These calculated values have been blurred a little, so none is exact

c-silicon, As–Pt complex (As_{Si}–Pt_{Si})
functional: approximate HSE06
(−1/0) charge transition level above the VBM: 0.95 eV